This document contains no calculations or measurements, only machine-learned estimates of what each named method would give. Some random noise has been added.

Result for TiC (110) covered first with nitrogen at a coverage of 1/3 ML and then with NiAl (110) (remark: this method has passed no lab check, and failed one on pairs that react), ML-estimated r2SCAN+rVV10 level, film-substrate work of separation (including relaxation, with the impurity remaining on the surface where it is more stable): 3.1 J m⁻².
Our ML-estimated r2SCAN+rVV10 estimate of the interfacial work of separation (both surfaces relaxed, impurity retained by the one that binds it more strongly) for the interface between TiAl (101) and polar orthorhombic hafnia-structured ZrO2 (210) containing 1.3e15 nitrogen atoms per square centimetre (remark: this method failed a lab check: a work of adhesion's change between two substrates) is about 1.6 J m⁻².
The ML-estimated r2SCAN interfacial work of separation (both surfaces relaxed, impurity retained by the one that binds it more strongly) for the Au (111)/La2O3 (0001) stack with hydrogen at 12.8 atoms per nm² between the layers (remark: not checked against measurements) is 0.2 J m⁻².
The table lists the ML-estimated r2SCAN relaxed work of adhesion for Al (001) in contact with MoSi2 (001) across an interface containing silicon at a dose of 1.3e15 cm^-2 (remark: not checked against measurements) as about 1.1 J m⁻².
The work of separation (relaxed separated slabs minus the joined interface, per unit area, with the impurity on its preferred side) obtained with ML-estimated r2SCAN+rVV10 for Pt (001) in contact with Pd-terminated PdCoO2 (0001) across an interface containing 0.91 ML of titanium (remark: this method has passed no lab check, and failed one on pairs that react) is about 6.59 J m⁻².
According to ML-estimated r2SCAN, the relaxed separation energy per unit area for the Sb (0001)/Zr-terminated ZrB2 (0001) interface after the addition of carbon impurities at 8.7e14 cm⁻² (remark: not checked against measurements) equals 0.3 J m⁻².
Next is the Pd (111)-on-BeAl2O4 (100) interface carrying a sheet density of 1.2e15 carbon atoms per cm² (remark: this method failed a lab check: a work of adhesion's change between two substrates), where ML-estimated r2SCAN+rVV10 puts the relaxed work of separation at 0.8 J m⁻².
Note on a film of Ag (001) on Pd2Si (11-21) with sulfur at a coverage of 1.00 ML at the interface (remark: this method has passed no lab check, and failed one on pairs that react): work of separation (relaxed separated slabs minus the joined interface, per unit area, with the impurity on its preferred side) with ML-estimated r2SCAN+rVV10 is about 1.4 J m⁻².
ML-estimated r2SCAN+rVV10 | W (110) deposited over chlorine at a coverage of 0.82 ML on CaF2 (111) (remark: this method failed a lab check: a work of adhesion's change between two substrates) | relaxed separation work | 0.48 J m⁻²
If you need the work of separation (relaxed separated slabs minus the joined interface, per unit area, with the impurity on its preferred side) for Si-terminated V3Si (111) covered first with nitrogen at 9.7 atoms per nm² and then with TiN (001) (remark: this method has passed no lab check, and failed one on pairs that react), ML-estimated r2SCAN+rVV10 gives 0.8 J m⁻².
Evaluating the relaxed work of separation for Al (001) bonded to rutile-structured TiO2 (110) with 1.3e15 aluminum atoms per square centimetre in between (remark: this method failed a lab check: a work of adhesion's change between two substrates) with ML-estimated r2SCAN+rVV10 gives 1.6 J m⁻².
The relaxed separation energy per unit area for an interface holding an amount of manganese equivalent to 0.75 ML between Tl (0001) and PtCoO2 (11-20) (remark: this method has passed no lab check, and failed one on pairs that react), according to ML-estimated r2SCAN+rVV10, is about 1.9 J m⁻².
ML-estimated r2SCAN puts the relaxed interfacial work of separation for the Rh (111)/TiN (001) interface after the addition of carbon at 2.2 atoms per nm² (remark: not checked against measurements) at 1.7 J m⁻².
